Task: estimate the ML-r2SCAN result for a (112)-oriented surface of Ta2Fe (I4/mcm).
Answer: vacuum work function 3.9 eV

Task: estimate the ML-r2SCAN result for amorphous Y-Hf-Si-O (cation ratio Y:Hf:Si = 79:12:9) (remark: a learned potential made the glass).
Answer: static k value 18

Task: estimate the ML-r2SCAN+rVV10 result for the (10-2) surface of HgTeSe2 (P21/c).
Answer: specific surface energy 0.3 J/m²

Q: What does ML-HSE06 give for the (100) surface of Ba3CaGeN4 (P21/c) (from the bulk band edges)?
A: The ionization energy is 2.2 eV.